Surrogate-model predictions

β-Ga2O3, Li_Ga substitution paired with Nb in place of one Ga atom by ML-predicted HSE06 (remark: shallow levels aren't counted) => distance of the +1/0 level below the conduction band 3.3 eV
cubic BN, extra, interstitial H atom beside Fe in place of one B atom by surrogate HSE06 (remark: shallow levels aren't counted) => transition level below conduction band (-1/-2) 0.64 eV
4H-SiC, nearest-neighbour configuration of F substituting for C and a single B atom replacing Si by estimated HSE06 (remark: shallow levels aren't counted) => distance of the +2/+1 level below the conduction band 1.33 eV
alpha-quartz GeO2 in P3121, Mg-on-Ge substitution next to one K atom in an interstitial position by ML-predicted HSE06 (remark: shallow levels aren't counted) => E_C − ε(0/-1) 3.21 eV
wurtzite GaN, F_N substitution paired with substitutional Sr on the Ga sublattice by estimated HSE06 (remark: shallow levels aren't counted) => E_C − ε(+1/-1) 0.16 eV
cubic diamond (C), Te_C substitutional defect and the F interstitial on neighbouring sites by surrogate HSE06 (remark: shallow levels aren't counted) => 0/-1 level below the conduction band minimum 1.03 eV
rhombohedral LaAlO3, Mg_Al-P_O complex by ML-estimated HSE06 (remark: shallow levels aren't counted) => charge transition level (+4/+2) below the conduction band minimum 3.64 eV
monoclinic HfO2, complex of an extra Cr atom between lattice sites and the Ta_Hf substitutional defect at nearest-neighbour separation by estimated HSE06 (remark: shallow levels aren't counted) => -1/-2 thermodynamic level below the CBM 0.3 eV
α-Al2O3, F replacing an O atom paired with a Sb atom occupying an Al site by estimated HSE06 (remark: shallow levels aren't counted) => transition level below conduction band (-1/-3) 0.91 eV
rutile SnO2 in P42/mnm, Ga on O's site next to Zr on Sn's site by ML-predicted HSE06 (remark: shallow levels aren't counted) => transition level below conduction band (0/-1) 0.28 eV
tetragonal SrTiO3, Cd_Ti substitutional defect paired with Si substituting for Sr at nearest-neighbour distance by surrogate HSE06 (remark: shallow levels aren't counted) => depth of the 0/-2 level below the CBM 0.26 eV
monoclinic ZrO2, interstitial Cl atom with the N interstitial as its nearest neighbour by estimated HSE06 (remark: shallow levels aren't counted) => charge transition level (+1/0) below the conduction band minimum 2.83 eV